| Compound | Symmetry | System | Theory | Result |
|---|---|---|---|---|
| KCo5Se8 | C2/m | at 300 K | ML-r2SCAN+rVV10 | isotopically pure lattice thermal conductivity 2.45 W/(m K) |
| MnAl<sub>2</sub>ZrO<sub>6</sub> | #146 | evaluated at temperature T = 300 K | ML-r2SCAN+U | isotopically pure lattice thermal conductivity 7.3 W/(m K) |
| Ba<sub>5</sub>InTe<sub>3</sub>I<sub>5</sub> | #160 | temperature: 300 | ML-r2SCAN+rVV10 | mean lattice thermal conductivity with one isotope of each element at 300 K by the Boltzmann equation in r2SCAN 0.66 W/(m K) |
| Na2Si2O5 | P21/c | at 300 K | ML-r²SCAN | isotopically pure lattice thermal conductivity 3.8 W/(m K) |